formula  functional  remark  result
In0.25Ga0.75As0.25Sb0.75/Zn0.5625Cd0.25Mg0.1875Te heterojunction on GaSb(001)  ML-HSE06 + SOC  this method failed a lab check  valence band offset ΔE_v (positive if lower in Zn0.5625Cd0.25Mg0.1875Te) 0.71 eV
Al0.875Ga0.125P0.6875Sb0.3125/AlAs1−xSbx (x = 0.0625) heterojunction on GaAs(001)  ML-HSE06 + SOC  this method failed a lab check  valence band offset ΔE_v (positive if lower in AlAs0.9375Sb0.0625) 0.27 eV
Al0.125Ga0.875As0.875Sb0.125/In0.0625Al0.25Ga0.6875As on Si(001)  ML-HSE06 + SOC  this method failed a lab check  valence band offset ΔE_v (positive if lower in In0.0625Al0.25Ga0.6875As) 0.27 eV
CdSe/CdS on CdS0.6875Te0.3125(001)  ML-HSE06 + SOC  this method failed a lab check  valence band offset ΔE_v (positive if lower in CdS) 0.41 eV
GaN/In0.1875Al0.0625Ga0.75N on Mg0.375Zn0.625O(0001)  ML-HSE06 + SOC  this method failed a lab check  valence band offset ΔE_v (positive if lower in In0.1875Al0.0625Ga0.75N) -0.12 eV
ZnS1−xTex (x = 0.5)/AlxGa1−xAs (x = 0.5625) heterojunction on In0.4375Ga0.5625As(001)  ML-HSE06 + SOC  this method failed a lab check  valence band offset ΔE_v (positive if lower in Al0.5625Ga0.4375As) -0.30 eV
In0.125Ga0.875As0.3125P0.6875/InxGa1−xP (x = 0.25) heterojunction on GaAs(110)  ML-HSE06 + SOC  this method failed a lab check  valence band offset ΔE_v (positive if lower in In0.25Ga0.75P) 0.16 eV
InxGa1−xAs (x = 0.5625)/InxGa1−xSb (x = 0.1875) heterojunction on GaSb(110)  ML-HSE06 + SOC  this method failed a lab check  valence band offset ΔE_v (positive if lower in In0.1875Ga0.8125Sb) -0.55 eV
Ge/Si1−xSnx (x = 0.0625) heterojunction on In0.75Al0.25P(110)  ML-HSE06 + SOC  this method failed a lab check  valence band offset ΔE_v (positive if lower in Si0.9375Sn0.0625) 0.50 eV
InxAl1−xP (x = 0.75)/InxGa1−xAs (x = 0.5) heterojunction on InP(001)  ML-HSE06 + SOC  this method failed a lab check  valence band offset ΔE_v (positive if lower in In0.5Ga0.5As) -0.49 eV
In0.625Al0.0625Ga0.3125Sb/GaAs1−xPx (x = 0.3125) heterojunction on InAs(001)  ML-HSE06 + SOC  this method failed a lab check  valence band offset ΔE_v (positive if lower in GaAs0.6875P0.3125) 0.51 eV
Hg0.0625Cd0.9375S0.75Te0.25/AlxGa1−xSb (x = 0.6875) heterojunction on GaSb(001)  ML-HSE06 + SOC  this method failed a lab check  valence band offset ΔE_v (positive if lower in Al0.6875Ga0.3125Sb) -1.08 eV
Al0.625Ga0.375As0.4375P0.5625/ZnxMg1−xSe (x = 0.875) heterojunction on GaAs(001)  ML-HSE06 + SOC  this method failed a lab check  valence band offset ΔE_v (positive if lower in Zn0.875Mg0.125Se) 0.56 eV
In0.25Al0.625Ga0.125As/In0.1875Ga0.8125As0.4375P0.5625 heterojunction on Al0.5625Ga0.4375P(001)  ML-HSE06 + SOC  this method failed a lab check  valence band offset ΔE_v (positive if lower in In0.1875Ga0.8125As0.4375P0.5625) 0.02 eV
In0.1875Al0.125Ga0.6875As/AlAs1−xSbx (x = 0.5625) heterojunction on GaAs(001)  ML-HSE06 + SOC  this method failed a lab check  valence band offset ΔE_v (positive if lower in AlAs0.4375Sb0.5625) -0.31 eV
InxGa1−xAs (x = 0.3125)/GaAs heterojunction on InP(001)  ML-HSE06 + SOC  this method failed a lab check  valence band offset ΔE_v (positive if lower in GaAs) -0.10 eV
GaP1−xSbx (x = 0.625)/InxAl1−xP (x = 0.8125) heterojunction on InP(001)  ML-HSE06 + SOC  this method failed a lab check  valence band offset ΔE_v (positive if lower in In0.8125Al0.1875P) 0.87 eV
Zn0.75Cd0.25Te/In0.875Al0.125As0.1875P0.8125 on ZnTe(001)  ML-HSE06 + SOC  this method failed a lab check  valence band offset ΔE_v (positive if lower in In0.875Al0.125As0.1875P0.8125) 0.24 eV
In0.3125Al0.6875As0.1875P0.8125/GaP heterojunction on GaAs(001)  ML-HSE06 + SOC  this method failed a lab check  valence band offset ΔE_v (positive if lower in GaP) -0.43 eV
InxGa1−xAs (x = 0.25)/AlxGa1−xSb (x = 0.3125) heterojunction on GaAs(001)  ML-HSE06 + SOC  this method failed a lab check  valence band offset ΔE_v (positive if lower in Al0.3125Ga0.6875Sb) -0.91 eV
In0.6875Ga0.3125P/Zn0.3125Mg0.6875Te on InAs(001)  ML-HSE06 + SOC  this method failed a lab check  valence band offset ΔE_v (positive if lower in Zn0.3125Mg0.6875Te) 0.29 eV
In0.1875Al0.8125As/In0.375Al0.5Ga0.125P0.9375Sb0.0625 on GaAs(001)  ML-HSE06 + SOC  this method failed a lab check  valence band offset ΔE_v (positive if lower in In0.375Al0.5Ga0.125P0.9375Sb0.0625) 0.14 eV
Si0.1875Ge0.78125Sn0.03125/In0.3125Al0.6875As0.625Sb0.375 heterojunction on AlAs0.9375Sb0.0625(001)  ML-HSE06 + SOC  this method failed a lab check  valence band offset ΔE_v (positive if lower in In0.3125Al0.6875As0.625Sb0.375) 0.19 eV
In0.1875Al0.1875Ga0.625N/InxGa1−xN (x = 0.1875) heterojunction on AlN(0001)  ML-HSE06 + SOC  this method failed a lab check  valence band offset ΔE_v (positive if lower in In0.1875Ga0.8125N) -0.17 eV
GaSb/In0.875Al0.125As0.3125P0.6875 heterojunction on In0.625Al0.375As0.4375P0.5625(001)  ML-HSE06 + SOC  this method failed a lab check  valence band offset ΔE_v (positive if lower in In0.875Al0.125As0.3125P0.6875) 1.22 eV
AlAs1−xSbx (x = 0.6875)/InAs1−xPx (x = 0.0625) heterojunction on InP0.5Sb0.5(110)  ML-HSE06 + SOC  this method failed a lab check  valence band offset ΔE_v (positive if lower in InAs0.9375P0.0625) 0.12 eV
InxGa1−xAs (x = 0.375)/In0.5Al0.5As0.625P0.375 heterojunction on In0.6875Ga0.3125As(001)  ML-HSE06 + SOC  this method failed a lab check  valence band offset ΔE_v (positive if lower in In0.5Al0.5As0.625P0.375) 0.40 eV
In0.625Ga0.375As0.5625Sb0.4375/GaAs1−xSbx (x = 0.5) heterojunction on In0.6875Ga0.3125As(001)  ML-HSE06 + SOC  this method failed a lab check  valence band offset ΔE_v (positive if lower in GaAs0.5Sb0.5) 0.10 eV
InAs/Al0.5625Ga0.4375As0.3125Sb0.6875 on GaAs0.0625Sb0.9375(001)  ML-HSE06 + SOC  this method failed a lab check  valence band offset ΔE_v (positive if lower in Al0.5625Ga0.4375As0.3125Sb0.6875) -0.27 eV
GaSb/GaAs1−xSbx (x = 0.5) heterojunction on InP(001)  ML-HSE06 + SOC  this method failed a lab check  valence band offset ΔE_v (positive if lower in GaAs0.5Sb0.5) 0.46 eV
In0.125Al0.8125Ga0.0625As0.4375P0.5625/AlxGa1−xP (x = 0.3125) heterojunction on GaAs0.9375Sb0.0625(001)  ML-HSE06 + SOC  this method failed a lab check  valence band offset ΔE_v (positive if lower in Al0.3125Ga0.6875P) -0.20 eV
In0.125Al0.875P/In0.8125Ga0.1875P on GaP(110)  ML-HSE06 + SOC  this method failed a lab check  valence band offset ΔE_v (positive if lower in In0.8125Ga0.1875P) -0.79 eV